Compound  Symmetry  Method  Result
film of palladium(001) on diniobium carbide (01−12)  -  ML-r2SCAN+rVV10  spacing 1.66 Å
Sr26CaO27  Fm-3m  ML-DFT (r2SCAN)  r2SCAN gap without the coupling 3.78 eV